Approximate values: calculated results with some random noise added.

In approximate hybrid DFT (HSE06), the E_bind (neutral pair from neutral constituents, positive = bound) associated with a complex of H at an interstitial site and H at an interstitial site (H_{i}–H_{i}) in 3C-SiC is about 2.33 eV.
Approximate hybrid DFT (HSE06) | diffusion of O-site F via O vacancies in rutile TiO2 (No. 136, charge state +3) (remark: The guest and the vacancy have formal charges of one sign, so they may repel, and be kept together only by the definition) | highest transition state energy for dopant hopping | 1.0 eV
If approximate hybrid DFT (HSE06) is used for Co_{i} diffusion in bulk 2H-WS2 (No. 194, charge state +1, unpaired electrons: 2), the resulting migration energy in the (0 0 1) plane is 0.93 eV.
This section concerns the Bi2Te2S/SnS2 vdW heterojunction, whose conduction band offset of the top layer with respect to the bottom layer in approximate r²SCAN+rVV10 with HSE06 band edges is about 0.15 eV.
The approximate hybrid DFT (HSE06) E_bind (neutral pair from neutral constituents, positive = bound) for a complex of substitutional Hf on the In site and substitutional Li on the Zn site (Hf_{In}–Li_{Zn}) in InGaZnO4 (No. 10, an ordered alloy) is about 2.81 eV.
Approximate DFT (r2SCAN) | substitutional Si on the Al, Ga or In site at the In0.5Al0.5P/In0.5Ga0.5P(001) heterointerface (0.78×10¹⁴ per cm²) | ΔE_seg (In0.5Ga0.5P bulk → interface) | about 0.16 eV
What does approximate hybrid DFT (HSE06) give for the highest transition state energy for dopant hopping of diffusion of N-site As via N vacancies in β-Si3N4 (No. 176, charge state +1)? 4.35 eV.
Question: For diffusion of Zn-site Ti via Zn vacancies in ZnSe (charge state 0), what is the highest transition state energy for dopant hopping in approximate hybrid DFT (HSE06)? Answer: 1.11 eV.
Question: For the YCuS2(001)/BaS3(101) heterointerface, what is the conduction band offset of the film with respect to the substrate in approximate r²SCAN+rVV10 with HSE06 band edges? Answer: about -0.84 eV.
For the C-doped Ru (10-12) grain boundary (dopant at interstitial position 2, cell enlarged 2-fold), the approximate LDA (Quantum ESPRESSO, on a learned potential's structure) GB segregation energy E_seg per defect is about -0.65 eV.
Estimated GB segregation energy E_seg per defect for a Σ9(114) grain boundary in W with O in hole 1, in a 2-fold cell (approximate r²SCAN (Ansatz, on a learned potential's structure, coarse mesh)): about -2.56 eV.
